Approximate values: calculated results with some random noise added.

Entry for interfacial As-site C in the AlAs/GaAs(001) heterostructure (0.78×10¹⁴ per cm²): approximate DFT-r2SCAN segregation energy E_seg from the AlAs interior = about -0.13 eV.
For boron occupying Ge or Si lattice sites at the interface of Si₀.₅Ge₀.₅ on (110)-oriented silicon (1.19×10¹⁴ per cm²) (remark: the alloy is an ordered stand-in), the interfacial segregation energy (Si bulk reference) at the approximate DFT-HSE06 level of theory is about -0.31 eV.
Estimated segregation energy E_seg from the In₀.₂₅Ga₀.₇₅N interior for interfacial N-site As in the In₀.₂₅Ga₀.₇₅N/GaN(0001) heterostructure (2.85×10¹⁴ per cm²) (approximate DFT-r2SCAN): about -0.16 eV.
For Zn substituting for Al or Ga at the AlAs/GaAs(001) interface (0.78×10¹⁴ per cm²), we find the approximate DFT-r2SCAN segregation energy E_seg from the AlAs interior to be -0.2 eV.
Our approximate DFT-r2SCAN estimate of the segregation energy E_seg from the Si₀.₇₅Ge₀.₂₅ interior for Se_Ge or Se_Si at the interface between Si and the Si₀.₇₅Ge₀.₂₅(001) substrate (0.83×10¹⁴ per cm²) (remark: the alloy is an ordered stand-in) is about 0.0 eV.
Going by approximate DFT-HSE06, the segregation energy E_seg from the Al₀.₅Ga₀.₅As interior for Cd substituting for Al or Ga at the Al₀.₅Ga₀.₅As/GaAs(001) interface (1.56×10¹⁴ per cm²) should be about 0.0 eV.
[approximate DFT-r2SCAN] The segregation energy E_seg from the Al₀.₂₅Ga₀.₇₅As interior for interfacial As-site S in the Al₀.₂₅Ga₀.₇₅As/GaAs(001) heterostructure (1.56×10¹⁴ per cm²) is about 0.07 eV.
Our approximate DFT-r2SCAN estimate of the segregation energy E_seg from the Si₀.₇₅Ge₀.₂₅ interior for Br (interstitial) at the boundary between the Si₀.₇₅Ge₀.₂₅ layer and the underlying Si(001) (0.84×10¹⁴ per cm²) (remark: the alloy is an ordered stand-in) is 0.1 eV.
Approximate DFT-HSE06 predicts the segregation energy E_seg from the Si₀.₅Ge₀.₅ interior for In in place of Ge or Si at the interface of Si0.5Ge0.5 on Si(001) (1.69×10¹⁴ per cm²) (remark: the alloy is an ordered stand-in) to be 0.05 eV.
Within approximate DFT-r2SCAN, the segregation energy E_seg from the Si₀.₅Ge₀.₅ interior for Mg in place of Ge or Si at the interface of Si0.5Ge0.5 on Si(110) (1.19×10¹⁴ per cm²) (remark: another sort of site lies lower; the alloy is an ordered stand-in) comes to about 0.0 eV.
Using approximate DFT-r2SCAN, we find that the segregation energy E_seg from the In₀.₂₅Ga₀.₇₅As interior for interfacial As-site Se in the In₀.₂₅Ga₀.₇₅As/GaAs(001) heterostructure (1.56×10¹⁴ per cm²) is 0.12 eV.
For selenium occupying Ge or Si lattice sites at the interface of Si₀.₇₅Ge₀.₂₅ on (001)-oriented silicon (0.84×10¹⁴ per cm²) (remark: the alloy is an ordered stand-in), the segregation energy E_seg from the Si₀.₇₅Ge₀.₂₅ interior expected from approximate DFT-r2SCAN is about 0.04 eV.
Checked the approximate DFT-r2SCAN segregation energy E_seg from the In₀.₂₅Ga₀.₇₅As interior for interfacial As-site N in the In₀.₂₅Ga₀.₇₅As/GaAs(001) heterostructure (1.56×10¹⁴ per cm²) and got about 0.0 eV.
For F_i at the Si/Si₀.₇₅Ge₀.₂₅(001) heterointerface (1.66×10¹⁴ per cm²) (remark: the alloy is an ordered stand-in), the interfacial segregation energy (Si bulk reference) expected from approximate DFT-HSE06 is about -0.04 eV.
For Sn in place of Ge or Si at the interface of Si0.75Ge0.25 on Si(110) (0.6×10¹⁴ per cm²) (remark: the alloy is an ordered stand-in), the interfacial segregation energy (Si bulk reference) expected from approximate DFT-r2SCAN is 0.00 eV.
Turning to the copper interstitial at the interface between In₀.₅Al₀.₅P and the In₀.₅Ga₀.₅P(001) substrate (1.55×10¹⁴ per cm²), the approximate DFT-HSE06 segregation energy E_seg from the In₀.₅Ga₀.₅P interior amounts to -0.1 eV.
If approximate DFT-HSE06 is used for P in place of Ge or Si at the interface of Si0.5Ge0.5 on Ge(001) (1.55×10¹⁴ per cm²) (remark: the alloy is an ordered stand-in), the resulting segregation energy E_seg from the Si₀.₅Ge₀.₅ interior is about 0.04 eV.
For Cd in place of Ga or In at the interface of In0.25Ga0.75As on GaAs(001) (0.78×10¹⁴ per cm²), approximate DFT-r2SCAN gives the segregation energy E_seg from the GaAs interior as about -0.07 eV.
